Estimates for ideal, clean interfaces

Compound	Method	Remark	Work of interfacial separation [J/m2]
P-6m2 LiPd(0001) on Pnma HfSi(001)	estimated r²SCAN+rVV10	-	3.6
Co2MnAl(110) [Fm-3m] on a BaSrTi2O6(110) [I4mm] [perovskite (100)] substrate	estimated r²SCAN+rVV10	this method failed a lab check: work of separation	2.2
Cu3Sn(001) [Pmmn] on an Ag2BaSnSe4(010) [I222] substrate	estimated r²SCAN+rVV10	this method failed a lab check: work of separation	0.9
IrO2(101) [P42/mnm] on a ZnS(110) [F-43m] substrate	estimated r²SCAN+rVV10	this method failed a lab check: work of separation	0.9
V3Ge(110) [Pm-3n] on an Ir(111) [Fm-3m] substrate	estimated r²SCAN+rVV10	-	6.1
I4/mmm In(001) on Pnma Ba3GeO(010)	estimated r²SCAN+rVV10	this method failed a lab check: work of separation	1
V2O5(001) [P21/m] on a RbTmS2(0001) [R-3m] substrate	estimated r²SCAN+rVV10	-	0.6
YVO4(100) [I41/amd] on a NdCuS2(001) [P21/c] substrate	estimated r²SCAN+rVV10	-	0.8
YPt3(100) [Pm-3m] on a LaZn5(10-10) [P6/mmm] substrate	estimated r²SCAN+rVV10	-	4.3
Al(110) [Fm-3m] on a NaBr(110) [Fm-3m] substrate	estimated r²SCAN+rVV10	this method failed a lab check: work of separation	0.3
NdPdBi(110) [F-43m] on a Sb2Se3(100) [Pnma] substrate	estimated r²SCAN+rVV10	-	1
GeSe(100) [Pnma] on a Mg2NF(101) [I41/amd] substrate	estimated r²SCAN+rVV10	-	0.5